# Approximate values from a learned model for possibly hypothetical materials (not calculations)

Q: What does ML-DFT (r2SCAN) give for Tm₃CrO₆(213̄1) in R3̄ (remark: 4f levels left out)?
A: The ionization potential (IP) is 4.35 eV.

Task: estimate the ML-r²SCAN+rVV10 result for rubidium cyanate(110) in Pbcm.
Answer: ionization potential (IP) 5.41 eV

Task: estimate the ML-DFT (r2SCAN) result for the (130) surface of CeMgZr3N6 in Cmc21.
Answer: ionization potential (IP) 3.82 eV

Task: estimate the ML-DFT (r2SCAN) result for the (110) surface of HfZrI8 in C2.
Answer: ionization potential (IP) 6.57 eV